Surrogate-model predictions

crystal, symmetry, system, method, pair binding energy at total charge -2 [eV]
ceria (CeO2), Fm-3m, W occupying one Ce site with Be occupying one Ce site as its nearest neighbour, ML-estimated HSE06, 0.55